Values estimated by a neural network for known or invented materials (not first-principles results):

[ML-r²SCAN+rVV10] CsRb2K3Cl6 in C2/m, No. 12: electron band mass = 0.4 m_0